Within ML-r2SCAN+rVV10 with HSE06 band edges, Pnma BiF3 (010) on a P42/mnm MnF2 (100) substrate is found to have an Ev(BiF3) - Ev(MnF2) of -2.23 eV.
Within ML-r2SCAN+rVV10 with HSE06 band edges, P63/mmc MoS2(0001) on Cmcm Al2TiO5(010) is found to have an Ev(MoS2) - Ev(Al2TiO5) of 3.38 eV.
Fm-3m SrS(100) on F-43m InAs(100) was studied in ML-r2SCAN+rVV10 with HSE06 band edges, where its Ev(SrS) - Ev(InAs) equals -1.80 eV.
Within ML-r2SCAN+rVV10 with HSE06 band edges, F-43m GaN(110) on Pnma Ca2SiO4(100) is found to have an Ev(GaN) - Ev(Ca2SiO4) of 1.35 eV.
Within ML-r2SCAN+rVV10 with HSE06 band edges, Cmcm CaPtO3 (010) on a R-3m Bi2Te3 (0001) substrate is found to have an Ev(CaPtO3) - Ev(Bi2Te3) of -0.05 eV.
R-3m RbHoS2 (10-11) on a Pnma Sb2S3 (101) substrate was studied in ML-r2SCAN+rVV10 with HSE06 band edges (remark: 4f levels left out), where its Ev(RbHoS2) - Ev(Sb2S3) equals -0.27 eV.
Within ML-r2SCAN+rVV10 with HSE06 band edges, P42/mnm MgF2(110) on R-3 BePtF6(01-12) is found to have an Ev(MgF2) - Ev(BePtF6) of -1.28 eV.
Fd-3m Ge (110) on a Pnnm RuP2 (101) substrate was studied in ML-r2SCAN+rVV10 with HSE06 band edges, where its Ev(Ge) - Ev(RuP2) equals 0.49 eV.
I-42m Cu2ZnGeSe4(001) on P-3m1 La2O3(0001) was studied in ML-r2SCAN+rVV10 with HSE06 band edges, where its Ev(Cu2ZnGeSe4) - Ev(La2O3) equals 1.87 eV.
Within ML-r2SCAN+rVV10 with HSE06 band edges, P-4m2 InGaAs2 (001) [zincblende (100)] on a Pm-3m SrTiO3 (100) substrate, coincidence cell 2 is found to have an Ev(InGaAs2) - Ev(SrTiO3) of 2.61 eV.
Within ML-r2SCAN+rVV10 with HSE06 band edges, Pmc21 AlGaN2 (100) [wurtzite (11-20)] on a F-43m GaAs (111)B substrate is found to have an Ev(AlGaN2) - Ev(GaAs) of -1.41 eV.
Within ML-r2SCAN+rVV10 with HSE06 band edges, Fm-3m HoN (100) on a Fd-3m C (111) substrate, coincidence cell 3 (remark: 4f levels left out) is found to have an Ev(HoN) - Ev(C) of 1.02 eV.
Within ML-r2SCAN+rVV10 with HSE06 band edges, Pbcm PbO (100) on a Fm-3m NaF (100) substrate is found to have an Ev(PbO) - Ev(NaF) of 3.18 eV.
Within ML-r2SCAN+rVV10 with HSE06 band edges, P63mc BeO (10-10) on a Pnma YScO3 (001) substrate is found to have an Ev(BeO) - Ev(YScO3) of -0.83 eV.
Fm-3m NaCl(100) on Fm-3m KBr(110) was studied in ML-r2SCAN+rVV10 with HSE06 band edges, where its Ev(NaCl) - Ev(KBr) equals -0.89 eV.
Within ML-r2SCAN+rVV10 with HSE06 band edges, I-42d CuBS2(101) on Fm-3m NaCl(100) is found to have an Ev(CuBS2) - Ev(NaCl) of 3.07 eV.